Formula, Space group, Functional, Speed of longitudinal sound waves [km/s]
Cs₂NaTaPoBr₁₂, "P2, no. 3", ML-r²SCAN+rVV10, 2.10